Surrogate-model predictions

| Formula | Functional | Remark | Result |
|---|---|---|---|
| V(110)/VSi-terminated A15-structured V3Si(001) | surrogate r2SCAN+rVV10 | this method has passed no lab check, and failed one on pairs that react | separation work 5.18 J m⁻² |
| film of NbP(001) [I41md] on Mo2GaC(10-12) [P63/mmc] | surrogate r2SCAN+rVV10 | - | ideal work of separation (W_sep) 4.22 J m⁻² |
| film of HfGeO4(001) [I41/a] on ZnP2(001) [P43212] | surrogate r2SCAN+rVV10 | - | ideal work of separation (W_sep) 1.05 J m⁻² |
| film of Ta2N(11-2-1) [P-31m] on Li(110) [Im-3m] | surrogate r2SCAN+rVV10 | - | ideal work of separation (W_sep) 2.33 J m⁻² |
| film of Li(100) [Im-3m] on Co(100) [Fm-3m] | surrogate r2SCAN+rVV10 | - | ideal work of separation (W_sep) 2.38 J m⁻² |
| film of Rb2TeCl6(111) [Fm-3m] on GeSb2Te4(0001) [R-3m] | surrogate r2SCAN+rVV10 | - | ideal work of separation (W_sep) 0.22 J m⁻² |
| film of C(110) [Fd-3m] on Nb2Se9(001) [P-1] | surrogate r2SCAN+rVV10 | - | ideal work of separation (W_sep) 0.98 J m⁻² |
| F-43m DyNiSb(100) on I-42d CuAlTe2(001) | surrogate r2SCAN+rVV10 | - | ideal work of separation (W_sep) 1.94 J m⁻² |
| In(101) on YSi(010) (CrB structure) | surrogate r2SCAN+rVV10 | this method has passed no lab check, and failed one on pairs that react | separation work 1.56 J m⁻² |
| film of MgF2(101) [P42/mnm] on BaI2(001) [Pnma] | surrogate r2SCAN+rVV10 | - | ideal work of separation (W_sep) 0.44 J m⁻² |
| film of Pd20Te7(01-12) [R-3] on CuAu(001) [P4/mmm] | surrogate r2SCAN+rVV10 | - | ideal work of separation (W_sep) 2.89 J m⁻² |
| film of Ir(111) [Fm-3m] on FeNi3(110) [Pm-3m] | surrogate r2SCAN+rVV10 | - | ideal work of separation (W_sep) 4.68 J m⁻² |
| film of Nb4AlC3(0001) [P63/mmc] on SnF3(111) [Fm-3m] | surrogate r2SCAN+rVV10 | this method failed a lab check: work of separation | ideal work of separation (W_sep) 1.49 J m⁻² |
| film of Mg(10-11) [P63/mmc] on NbN(100) [Fm-3m] | surrogate r2SCAN+rVV10 | - | ideal work of separation (W_sep) 1.78 J m⁻² |
| P213 ZrOS(110) on I-42d ZnGeAs2(110) | surrogate r2SCAN+rVV10 | - | ideal work of separation (W_sep) 1.14 J m⁻² |
| film of Mg(10-11) [P63/mmc] on BaF2(110) [Fm-3m] | surrogate r2SCAN+rVV10 | this method failed a lab check: work of separation | ideal work of separation (W_sep) 0.39 J m⁻² |
| film of YSi(010) [Cmcm] on B(10-11) [R-3m] | surrogate r2SCAN+rVV10 | this method failed a lab check: work of separation | ideal work of separation (W_sep) 3.14 J m⁻² |
| film of FeAl6(001) [Cmcm] on CrN(100) [Fm-3m] | surrogate r2SCAN+rVV10 | this method failed a lab check: work of separation | ideal work of separation (W_sep) 1.62 J m⁻² |
| film of CuAlS2(110) [I-42d] on Li2Te(110) [Fm-3m] | surrogate r2SCAN+rVV10 | - | ideal work of separation (W_sep) 0.48 J m⁻² |
| film of LaOCl(001) [P4/nmm] on Gd3BiO3(100) [C2/m] | surrogate r2SCAN+rVV10 | - | ideal work of separation (W_sep) 0.5 J m⁻² |
| Cmcm Hf3AlN(010) on Im-3m W(100) | surrogate r2SCAN+rVV10 | - | ideal work of separation (W_sep) 5.12 J m⁻² |
| film of LiTa3O8(110) [C2/c] on ZrO2(110) [Pca21] | surrogate r2SCAN+rVV10 | - | ideal work of separation (W_sep) 1.12 J m⁻² |
| film of NiB(010) [Cmcm] on WC(10-10) [P-6m2] | surrogate r2SCAN+rVV10 | - | ideal work of separation (W_sep) 3.15 J m⁻² |
| film of Dy2O3(110) [Ia-3] on K2S(110) [Fm-3m] | surrogate r2SCAN+rVV10 | - | ideal work of separation (W_sep) 0.98 J m⁻² |